Surrogate-model predictions

Compound	Space group	System	Theory	Pairing energy (neutral defects, isolated defects minus complex) [eV]
HfO2	Pca21	F on O's site next to Si on O's site	ML-predicted HSE06	2.78